These calculated values have been blurred a little, so none is exact

[approximate HSE06 hybrid DFT] orthorhombic hafnium oxide (HfO2) (Pca21, #29), (Ti_Hf–C_O) defect complex: transition level above valence band (-3/-4) = 5.65 eV
[approximate HSE06 hybrid DFT] rhombohedral perovskite lanthanum aluminate, (H_i–Va_Al) defect complex (remark: the host may rearrange around v_Al–H_i(+1); the host may rearrange around v_Al–H_i(0)): transition level above valence band (+1/0) = 1.21 eV
[approximate HSE06 hybrid DFT] MgO (Fm-3m), vacancy of O next to a vacancy of O: transition level above valence band (+3/+2) = 2.3 eV
[approximate HSE06 hybrid DFT] monoclinic zirconia (P21/c, #14), (O_i–Ti_Zr) defect complex: transition level above valence band (+1/0) = 1.37 eV
[approximate HSE06 hybrid DFT] monoclinic HZO (HfZrO4) (Pc, #7), (Ta_Hf–F_O) defect complex, ordered alloy phase: transition level above valence band (+1/-2) = 5.16 eV
[approximate HSE06 hybrid DFT] indium phosphide (InP), (Va_In–Mg_In) defect complex (remark: Mg_In–v_In(0) can rearrange into a lower defect; the host may rearrange around Mg_In–v_In(0); Mg_In–v_In can rearrange into a lower defect): transition level above valence band (0/-3) = 0.52 eV
[approximate HSE06 hybrid DFT] 3C-silicon carbide, (Va_Si–B_C) defect complex (remark: B_C–v_Si(0) can rearrange into a lower defect; B_C–v_Si(-1) can rearrange into a lower defect): transition level above valence band (0/-1) = 1.11 eV
[approximate HSE06 hybrid DFT] 2H-MoS2 (P63/mmc), Cl on S's site next to Cl on S's site (remark: at or just beyond a band edge in HSE06): transition level above valence band (0/-1) = 1.63 eV
[approximate HSE06 hybrid DFT] diamond (carbon), (C_i–Sn_C) defect complex (remark: Sn_C–C_i(+2) may not be converged; Sn_C–C_i(+1) may not be converged; at or just beyond a band edge in HSE06): transition level above valence band (+2/+1) = 0.06 eV
[approximate HSE06 hybrid DFT] beta-silicon nitride (P63/m, #176), (O_i–Va_Si) defect complex (remark: v_Si–O_i(+2) can rearrange into a lower defect; v_Si–O_i can rearrange into a lower defect): transition level above valence band (+3/+2) = 0.2 eV
[approximate HSE06 hybrid DFT] cubic boron nitride, (Va_N–Be_B) defect complex (remark: Be_B–v_N(-2) has rearranged away from the named sites): transition level above valence band (-1/-2) = 5.7 eV
[approximate HSE06 hybrid DFT] 2H-WSe2 (P63/mmc), Cl on Se's site next to Cl on Se's site (remark: Cl_Se–Cl_Se(+2) has its parts in two layers): transition level above valence band (+2/0) = 0.53 eV